Machine-learning estimates, not calculations

1. F-43m TiCoSb(100) on I4/mcm Ba3TiS5(001): estimated r2SCAN+rVV10 separation work 1.2 J/m2
2. Cu2CdGeSe4 (001)/Cu3NbSe4 (100): estimated r2SCAN+rVV10 separation work 0.7 J/m2
3. CuAu3 (111)/V3Sb (100): estimated r2SCAN+rVV10 separation work 2.9 J/m2
4. Ti3Se4 (10-10)/tetragonal ZrO2 (101): estimated r2SCAN+rVV10 (remark: this method failed a lab check: work of separation) separation work 1.3 J/m2
5. ZrTe2 (0001)/Hf2Ge (112): estimated r2SCAN+rVV10 separation work 1.5 J/m2
6. Au (111)–OsB2 (110) interface: estimated r2SCAN+rVV10 (remark: this method has passed no lab check, and failed one on pairs that react) ideal work of separation (W_sep) 2.4 J/m2
7. Ta2Ni (110)/InAs (111)A: estimated r2SCAN+rVV10 (remark: this method failed a lab check: work of separation) separation work 2.9 J/m2
8. BaAg5 (10-10)/BaMg2P2 (0001): estimated r2SCAN+rVV10 (remark: this method failed a lab check: work of separation) separation work 1.2 J/m2
9. Fe (110)–ZrC (001) interface: estimated r2SCAN+rVV10 (remark: this method has passed no lab check, and failed one on pairs that react) ideal work of separation (W_sep) 3.2 J/m2
10. Pm-3m NdZn(100) on P-3m1 PtSe2(0001): estimated r2SCAN+rVV10 separation work 2.1 J/m2
11. Al(001) on SrO(001) (rock salt structure): estimated r2SCAN+rVV10 (remark: this method failed a lab check: a work of adhesion's change between two substrates) ideal work of separation (W_sep) 1 J/m2
12. Rh(111) on Ta-ended Ta2N(0001) (ε-Fe2N structure): estimated r2SCAN+rVV10 (remark: this method has passed no lab check, and failed one on pairs that react) ideal work of separation (W_sep) 6.3 J/m2